Machine-learning estimates for real and hypothetical materials.

Within ML-r2SCAN, Y2ScRhB3Si2 (Amm2) is found to have a plasma frequency of 2.85 eV.